Calculated results with some random noise added

Q: What does approximate HSE06 give for Sc on Si's site next to interstitial C in 4H-SiC (space group P63mc)?
A: The binding energy (positive if they attract) (Sc_Si(-1) + C_i(-1) → Sc_Si–C_i(-2)) is 0.53 eV.

Q: What does approximate HSE06 give for a nearest-neighbor O_i–O_i pair in cubic yttria?
A: The binding energy (positive if they attract) (O_i(0) + O_i(0) → O_i–O_i(0)) is 0.39 eV.

Q: What does approximate HSE06 give for a nearest-neighbor Na_Zn–Cl_S pair in zinc-blende ZnS (space group F-43m)?
A: The binding energy (positive if they attract) (Cl_S(+1) + Na_Zn(-1) → Cl_S–Na_Zn(0)) is 1.01 eV.

Q: What does approximate HSE06 give for a nearest-neighbor Mg_Ga–Mg_Ga pair in zinc-blende gallium arsenide?
A: The binding energy (positive if they attract) (Fermi level at the conduction band's bottom) is 0.05 eV.

Task: estimate the approximate HSE06 result for a nearest-neighbor N_C–As_C pair in cubic diamond (carbon).
Answer: binding energy (positive if they attract) (Fermi level at the conduction band's bottom) 2.11 eV

Q: What does approximate HSE06 give for Ca on Zr's site next to Y on Zr's site in monoclinic ZrO2 (space group P21/c) (remark: the host may rearrange around Ca_Zr–Y_Zr(0); the host may rearrange around Ca_Zr(0))?
A: The binding energy (positive if they attract) (between neutral defects) is 0.96 eV.

Task: estimate the approximate HSE06 result for a nearest-neighbor Ta_Hf–Al_Hf pair in hafnia (HfO2) (space group Pca21) (remark: some electrons of Al_Hf–Ta_Hf(-6) may be the host's own; Al_Hf–Ta_Hf(-6) may not be converged; some electrons of Ta_Hf(-5) may be the host's own; Ta_Hf(-5) may not be converged).
Answer: binding energy (positive if they attract) (Al_Hf(-1) + Ta_Hf(-5) → Al_Hf–Ta_Hf(-6)) 0.31 eV

Q: What does approximate HSE06 give for a nearest-neighbor H_i–V_O pair in α-beryllium oxide?
A: The binding energy (positive if they attract) (between neutral defects) is 3.35 eV.

Task: estimate the approximate HSE06 result for a nearest-neighbor N_O–C_Si pair in low quartz (silica) (remark: the host may rearrange around C_Si–N_O(+1)).
Answer: binding energy (positive if they attract) (C_Si(0) + N_O(+1) → C_Si–N_O(+1)) 2.05 eV

Task: estimate the approximate HSE06 result for a nearest-neighbor H_i–Al_Zn pair in IGZO (InGaZnO4) (space group P2/m) (alloy with ordered site occupancy).
Answer: binding energy (positive if they attract) (Fermi level at the conduction band's bottom) -0.38 eV

Q: What does approximate HSE06 give for a nearest-neighbor S_N–S_N pair in boron nitride (BN) (space group F-43m)?
A: The binding energy (positive if they attract) (Fermi level at the conduction band's bottom) is 0.51 eV.

Q: What does approximate HSE06 give for a nearest-neighbor V_O–N_O pair in quartz-type germania (remark: N_O–v_O(+1) has rearranged away from the named sites)?
A: The binding energy (positive if they attract) (N_O(0) + v_O(+1) → N_O–v_O(+1)) is 2.9 eV.